Values estimated by a neural network for known or invented materials.

the AlAs0.4375Sb0.5625/In0.8125Ga0.1875As heterojunction on a (110) GaSb substrate was studied in ML-HSE06 with spin–orbit coupling, where its predicted band gap Eg of In0.8125Ga0.1875As equals 0.23 eV. InGa3O6 in Cm was studied in ML-r²SCAN, where its bulk-to-shear modulus ratio equals 2.2. LiSr2IrO6 in P1 was studied in ML-r²SCAN, where its Im ε_inter at ħω = 1.5 eV equals 3.7. Within ML-r²SCAN, YSc2CuAl3Ge2 in Amm2 is found to have a reflectance at a wavelength of 450 nm of 52 %. Within ML-r²SCAN, Li2La3Zn35Cu25 in C2/m is found to have a real part of the dielectric function at 633 nm of -15. Within ML-r2SCAN shifted to the HSE06 gap, CaMg14CuO16 in P4/mmm is found to have a predicted E_onset − Eg of 0.19 eV. Within ML-r²SCAN, SrBe2NiP2O8F2 in Cc is found to have an energy separation ΔE to the next valence band of 0.00 eV. Within ML-r²SCAN, NiPdCuZn in F-43m is found to have a position of the reflectivity dip of 524 nm. Within ML-r2SCAN+rVV10 shifted to the HSE06 gap, KNaHg2F6 in R-3 is found to have a refractive index at 589 nm (E ⊥ c) of 1.6. La2Pt2O7(310) in C2/c (from the bulk band edges) was studied in ML-r²SCAN, where its CBM depth below vacuum equals 3.8 eV. Ag2AuInF6 in C2/m was studied in ML-r²SCAN, where its optical index n equals 1.8. C9H7FO2S in P-1 was studied in ML-r2SCAN+rVV10 shifted to the HSE06 gap, where its limiting efficiency of a 0.5-micrometre-thick solar cell based on the direct absorption spectrum equals 0 %. Within ML-HSE06 with spin–orbit coupling, In0.1875Al0.125Ga0.6875As/In0.875Ga0.125P on In0.25Ga0.75As(001) is found to have a predicted band gap Eg of In0.875Ga0.125P of 1.5 eV. Cs5AgP2 in R-3m was studied in ML-r2SCAN+rVV10 shifted to the HSE06 gap, where its refractive index at 589 nm (E ⊥ c) equals 3.1. Within ML-r2SCAN shifted to the HSE06 gap, Rb2PtBr2F4 in I4/mmm is found to have a Δn(589 nm) of 0.3. Within ML-r2SCAN shifted to the HSE06 gap, Tl3PuTa2O8 in P-3m1 is found to have a refractive index at 589 nm of 2.1. Cs2NaZrOF5 in I4mm was studied in ML-r2SCAN shifted to the HSE06 gap, where its refractive index in the long-wavelength limit equals 1.57. Within ML-r2SCAN+rVV10, Hf4S5 in I4/mmm is found to have a bare conduction-electron plasma energy Ep of 5.3 eV. Within ML-r²SCAN, Ba8AlIn2Ga5Co3 in Amm2 is found to have a square root of the mean-square Fermi velocity of 2.2 ×10⁵ m/s. Within ML-r2SCAN+rVV10, Sb71Ti29 glass (remark: a learned potential made the glass) is found to have an average CN of 6. Within ML-r2SCAN with spin–orbit coupling, Tl8In4Sn3O12 in R-3m is found to have a SOC-induced valence-band spin splitting of 0.0 meV. Within ML-r2SCAN+U, Sr2RuSnO6 in I4/mmm is found to have a predicted band-gap deformation potential dE_g/d ln V of 0.4 eV. Ti3Cr2Cu3Pt2 in P-43m was studied in ML-r²SCAN, where its reflectance at a wavelength of 550 nm equals 56 %. Within ML-r2SCAN+U, FeAuPt2O6 in Cmmm is found to have a DOS-weighted average phonon frequency ωav of 376 1/cm.